Values estimated by a neural network for known or invented materials.

When the (1 1 2) surface plane of Ru-Pd compound RuPd in I41/a is calculated with ML-DFT-r2SCAN, the work function is 4.99 eV.